Learned estimates of DFT results for real and hypothetical materials.

ML-r2SCAN with HSE06 band edges run on half-Heusler DyNiBi, Sn atom occupying a Bi lattice site, under the most favorable growth conditions for the defect (remark: further charges may be stable) finished: formation energy with Fermi level in mid gap = -0.3 eV
ML-DFT (r2SCAN) run on SbFe2CoC (space group P4/mmm) finished: predicted band gap = 0.0 eV
ML-r2SCAN+rVV10 run on amorphous Al91Ta9 oxide (remark: a learned potential made the glass) finished: density = 3.9 g/cm³
ML-r2SCAN+U and PBEsol+U run on Ni7Ga2O10 (space group P21/m) finished: static permittivity = 12